Wherever a method is named below, the value is a machine-learned estimate of what it would give, not a calculation or measurement. Some random noise has been added.

The ML-estimated HSE06 value of the pair binding energy (neutral charge states, negative if unbound) for the Ag_i defect as a nearest neighbour of one Cr atom in place of a host Si atom in SiGe (F-43m) is 2.7 eV.
For the Sn4V cluster in Ge (Fd-3m) after capturing S at an interstitial site (remark: all defects neutral), the binding energy of the added interstitial at the ML-estimated HSE06 level of theory is 2.5 eV.
For Zn at a site normally held by Si and Bi on the Si sublattice on neighbouring sites in SiGe (F-43m), the pair stabilization energy (energy saved by combining two neutral defects into a neutral complex) at the ML-estimated HSE06 level of theory is about 1.6 eV.
Method: ML-estimated HSE06; property: pair binding energy (energy of the isolated neutral defects minus that of the neutral pair); structure: a pair of adjacent defects in SiGe, ordered as zinc blende (the real alloy is random) comprising the Zn_i defect and Br occupying one Si site; value: 2.27 eV.
For Te on the Si sublattice immediately neighbouring Ga at a site normally held by Si in silicon (remark: all defects neutral), the defect-defect binding energy at the ML-estimated HSE06 level of theory is 2.18 eV.
In the ML-estimated HSE06 description of the dopant-decorated vacancy InAsV in Si (Fd-3m), the total association energy (energy released when the vacancy and all dopants come together, all species neutral) is 3.8 eV.
Within the ML-estimated HSE06 approximation, the full dissociation energy (cost of separating the cluster into a vacancy and individual dopants, all neutral) for a single SB2V defect in germanium takes the value 2.48 eV.
Q: What is the ML-estimated HSE06 neutral-pair binding energy for a single Se atom replacing Si and one Al atom in an interstitial position side by side in SiGe, ordered as zinc blende (the real alloy is random)? A: 2.1 eV.
For one Ga atom in place of a host Ge atom adjacent to the Cr-on-Ge substitution in Ge (remark: all defects neutral), the pairwise binding energy expected from ML-estimated HSE06 is 0.2 eV.
The ML-estimated HSE06 prediction for the interstitial trapping energy of the F_i defect bound to a monovacancy with three N substituted in its first shell in silicon (remark: all defects neutral) is about 3.80 eV.
System: a complex of C at an interstitial site and a single Ba atom replacing Si at nearest-neighbour separation in Si (Fd-3m); functional: ML-estimated HSE06; binding energy (separated minus paired, all defects neutral): 1.47 eV.
ML-estimated HSE06 puts the complex binding energy (sum of the two neutral formation energies minus that of the neutral pair) for the 1NN complex of a substitutional Ca atom with the S_i defect in germanium at 2.06 eV.
